Within ML-r2SCAN, Rb2Ti(ClO3)6 [R-3] (at 300 K) is found to have a lattice thermal diffusivity of 0.47 mm²/s.
monoclinic Cu2MoO6 [C2/c, monoclinic] was studied in ML-r2SCAN+U, where its lead of parallel spins over the best other order equals -25 meV per magnetic atom.
Within ML-r2SCAN, tetragonal CaPd4Al8Si [P4mm, tetragonal] is found to have a least unscreened plasma energy over polarisations of 3.41 eV.
tetragonal Ba3Sr2As20Ru10 [P4/mmm, tetragonal] was studied in ML-r2SCAN, where its sunlight absorbed by an opaque piece equals 55.8 %.
Within ML-r2SCAN shifted to the HSE06 gap, double perovskite NaLaMgWO6 [P21, monoclinic] is found to have a predicted onset above band gap of 0.113 eV.
tetragonal Sc6Nb3PtC5 [P-4m2, tetragonal] was studied in ML-r2SCAN, where its cohesive energy equals 6.59 eV/atom.
R-3m PtTe(0001) on Pnma SrV2O6(100) was studied in ML-r2SCAN+rVV10, where its shortest distance across equals 2.92 Å.
orthorhombic Zn5Ga3Ag3Ru4 [Immm, orthorhombic] was studied in ML-r2SCAN, where its lowest plasmon equals 14.9 eV.
Within ML-r2SCAN, monoclinic Pd3CuAu4 [C2/m, monoclinic] is found to have an interband ε2 (1.5 eV) of 21.2.
NaGdSe2 [Cccm] was studied in ML-r2SCAN+rVV10, where its vibrational free energy (298 K) equals -41 meV/atom.
Within ML-r2SCAN+rVV10, rhombohedral KGdTe2 [R-3m, rhombohedral] is found to have a highest longitudinal phonon frequency at gamma of 167 cm-1.
Pr5P15H12I4 [C2/c] was studied in ML-r2SCAN+rVV10 (remark: 4f levels left out), where its predicted band gap with spin-orbit coupling equals 1.79 eV.